Estimates, from a fitted model

Table. ML-estimated volume per atom [Å³/atom].
Ta₄Sr₃ 28.9
Hg4Bi3 28.5
Ag2ZnSiTe4 29.0
TiPb2O4 16.24
K₆Er₂CoBr₂Cl₁₂ 28.5
HfTi₂ 19.28
FeS22Sc12Sn3 21.2
BaSi₉Ir₂ 17.15
Sn3(BiO3)4 14.27
TeF₆ 15.23
Na₀.₉Li₀.₁TiF₆ 14.76
Ca4Be2Si2Ge 22.0
Er₃Pd₇P₃.₆In₀.₄ 16.55
PrOF 15.18
Fe₅C₃ 9.10
Al₂Pb₃Cl₈ 28.8